1. Lu5Si3/Si(111) stack, with P segregated at the interface: ML-r2SCAN interfacial energy σ 0.24 J/m²
2. Hf5Ge3/CdTe(110) stack: ML-r2SCAN interfacial energy σ 0.66 J/m²
3. V2B3 on AlGaN2(0001): ML-r2SCAN interfacial energy σ 2.13 J/m²
4. VNi3/diamond(001) stack: ML-r2SCAN interfacial energy σ 3.58 J/m²
5. TiRh3/Ga2AsP(110) stack: ML-r2SCAN interfacial energy σ 0.12 J/m²
6. Pt7Cu/AlP(110) stack: ML-r2SCAN interfacial energy σ -0.84 J/m²
7. NbS/GaN(0001) stack: ML-r2SCAN interfacial energy σ 0.95 J/m²
8. ErSi/Ge(001) stack: ML-r2SCAN interfacial energy σ 0.17 J/m²
9. Rh2Si/AlGaN2(10-10) stack: ML-r2SCAN interfacial energy σ 1.87 J/m²
10. V3Ge on GaN(10-10): ML-r2SCAN interfacial energy σ 1.52 J/m²
11. Ti3Pt/SiGe(001) stack: ML-r2SCAN interfacial energy σ 0.18 J/m²
12. NiGe/BeTe(110) stack: ML-r2SCAN interfacial energy σ 1.33 J/m²
13. LuB2/Ge(110) stack: ML-r2SCAN interfacial energy σ 0.99 J/m²
14. ZrC/In2AsP(001) stack: ML-r2SCAN interfacial energy σ 0.24 J/m²
15. NiP/GaAs(001) stack: ML-r2SCAN interfacial energy σ 1.19 J/m²
16. Mo3Si/BAs(110) stack: ML-r2SCAN interfacial energy σ 1.78 J/m²
17. AuGa on H-terminated diamond(001): ML-r2SCAN interfacial energy σ 0.93 J/m²
18. RuO2/Cd2SeTe(001) stack: ML-r2SCAN interfacial energy σ 0.03 J/m²
19. BaSi/AlSb(110) stack: ML-r2SCAN interfacial energy σ -0.38 J/m²
20. Sc5Si3/Si(001) stack, with H segregated at the interface: ML-r2SCAN interfacial energy σ 0.71 J/m²
21. Hf5Ge3/GaN(0001) stack: ML-r2SCAN interfacial energy σ 0.60 J/m²
22. HfGe2 on BeTe(110): ML-r2SCAN interfacial energy σ 0.64 J/m²
23. PdGa/4H-SiC(0001) stack: ML-r2SCAN interfacial energy σ 1.76 J/m²
24. Sr on O-terminated diamond(001): ML-r2SCAN interfacial energy σ -4.73 J/m²